# Predictions of a model fitted to DFT for possibly hypothetical materials

Ra$_{4}$LaSb$_{3}$O$_{12}$ (#166) was studied in ML-DFT (r2SCAN), where its E$_{f}$ equals -2.47 eV/atom. The (100) facet of ordered Al$_{2}$Te$_{0.375}$S$_{2.625}$ (#11) was studied in ML-r²SCAN+D4, where its ionization potential equals 5.81 eV.